Estimates from a network trained on simulations for known or invented materials (not simulated directly):

Cu2CoSiSe4 (I-42m), Cu vacancy (Vac_{Cu}) diffusion, ion charge: 1, path: the easiest
functional: ML-r2SCAN on a learned potential's paths
migration barrier: 0.8 eV

Cu2GeTeS2 (Cc), Ge migration by the vacancy mechanism, charge: 1, path: the easiest
functional: ML-HSE06 on a learned potential's paths
migration barrier: 0.9 eV

AgBiS2 (I-42d), Ag vacancy (Vac_{Ag}) diffusion, ion charge: 1, path: the easiest
functional: ML-HSE06 on a learned potential's paths
migration barrier: 0.3 eV

MnCo2Ir (Cmcm), Co migration by the vacancy mechanism, path: the easiest
functional: ML-r2SCAN on a learned potential's paths
migration barrier: 1.4 eV